These notes report only estimates from a machine-learned model of what the named methods would give, not calculations or measurements. Some random noise has been added.

What does ML-predicted DFT (r2SCAN) give for the dopant segregation energy (best interface site relative to the semiconductor interior, negative if the interface is preferred) of As occupying one Si site at the interface of Si(110) with an overlayer of Gd$_{3}$Si$_{5}$ (remark: an idealized interface)? -1.3 eV.
Checked the ML-predicted DFT (r2SCAN) interfacial segregation energy (energy at the preferred interface site, taking the semiconductor interior as zero) for MnSi on Ge(100) with Se on the Ge sublattice at the interface (remark: an idealized interface) and got -2.8 eV.
If ML-predicted DFT (r2SCAN) is used for the C_Si substitutional defect at the interface of Pt$_{2}$Si on SiGe(110) (remark: an idealized interface), the resulting segregation energy (final minus initial energy as the dopant leaves the semiconductor interior for the best interface site) is about 0.8 eV.
At the ML-predicted DFT (r2SCAN) level, the best-site segregation energy for an extra Pt atom between lattice sites at the junction of W$_{5}$Si$_{3}$ and Si(111) (remark: an idealized interface) is about -1.83 eV.
For an extra Cl atom between lattice sites at the interface of YGe (CrB type) on Si(110) (remark: an idealized interface), the segregation energy per atom (most stable interface position minus a position inside the semiconductor) expected from ML-predicted DFT (r2SCAN) is about -3.1 eV.
With exchange and correlation described by ML-predicted DFT (r2SCAN), the segregation energy (best interface site versus semiconductor bulk, negative values favour pile-up) for the amorphous Zr$_{0.9}$Y$_{0.1}$O$_{1.95}$/Si(100) interface with Be substituting for Si (remark: an idealized interface; a learned potential made the glass) is -0.8 eV.
Question: For WGe$_{2}$ on Si(110) with one Fe atom in an interstitial position at the interface (remark: an idealized interface), what is the best-site segregation energy in ML-predicted DFT (r2SCAN)? Answer: -1.6 eV.
Going by ML-predicted DFT (r2SCAN), the segregation energy (final minus initial energy as the dopant leaves the semiconductor interior for the best interface site) for the Sc/Ge(110) heterointerface hosting one C atom in an interstitial position (remark: an idealized interface) should be -4.5 eV.
We report the ML-predicted DFT (r2SCAN) segregation energy (energy change on moving the dopant from inside the semiconductor to its most stable interface site) for Zn on the Ge sublattice where Li (bcc) meets Ge(110) (remark: an idealized interface) as about -0.9 eV.
